Q: What does ML-r2SCAN with HSE06 band edges give for an As substitutional on Se (AsSe) in PtSnSe (#29) (defect formation energy minimized over growth conditions) (remark: further charges may be stable)?
A: The defect formation energy E^f for a mid-gap Fermi level is 0.60 eV.